Machine-learning estimates for real and hypothetical materials:

- C4H8O2S2 (P21/c): ML-DFT (r2SCAN) volumetric mass density 1.55 g/cc
- tetragonal Ag1 Al4 Y5 (P4/mmm): ML-DFT (r2SCAN) E_form (SOC) -0.41 eV atom⁻¹
- monoclinic C1 F5 Y3 (C2/c): ML-DFT (r2SCAN) Debye-averaged speed of sound 3.65 km/s
- Sc6GaZr5 (C2/m): ML-DFT (r2SCAN) smallest principal plasma frequency 1.87 eV
- monoclinic Ir1 Sn2 Zn2 (C2/m): ML-DFT (r2SCAN) imaginary part of the interband dielectric function at 1.25 eV 27.3
- tetragonal Se1 Tl1 (I4/mcm): ML-r2SCAN+rVV10 θ_D 143 K
- trigonal Ag2 Al14 Ca2 Hf3 Sc3 (P3m1): ML-DFT (r2SCAN) average interband ε₂ between 800 and 2500 nm 37.4
- triclinic Cs1 Hg1 Mo3 O12 Ti1 (P1): ML-DFT (r2SCAN) splitting between the lowest CB and the next like-spin CB 0.18 eV
- TaIr4In3 (I4/mmm): ML-DFT (r2SCAN) elastic anisotropy index Aᵁ 0.39
- monoclinic Ag2 Ir7 La21 Se45 Si1 (Cm): ML-hybrid DFT (HSE06) real part of the refractive index 2.89
- Cd3ZnTe4 (P-43m): ML-r2SCAN+rVV10 highest LO phonon frequency at Γ 181 cm^-1
- trigonal As1 N1 Rb2 Sn2 (P3m1): ML-r2SCAN+rVV10 shifted to the HSE06 gap index of refraction n for 589 nm light 3.40
- orthorhombic C1 Fe2 Ge1 Lu1 (Pccm): ML-DFT (r2SCAN) logarithmic volume derivative of the magnetic moment 1.62
- La2Cu2SbAs (P-6m2): ML-r2SCAN+rVV10 interconnect figure of merit ρλ 88 ×10⁻¹⁶ Ω m²
- orthorhombic Ca3 Cu2 Ru1 (Pnma): ML-DFT (r2SCAN) imaginary part of the interband dielectric function at 2 eV 14.6
- tetragonal Co6 Fe2 Ge1 Ta1 (I-42m): ML-DFT (r2SCAN) reflectivity for light of wavelength 633 nm 58.5 %